crystalline Ta₃Hf gate on a-ZrO₂
functional: ML-r2SCAN
remark: a learned potential made the glass
unrelaxed W_sep: 3.9 J/m²

largely disordered Sr gate on a-SiO₂
functional: ML-r2SCAN
remark: a learned potential made the glass
unrelaxed W_sep: 3.4 J/m²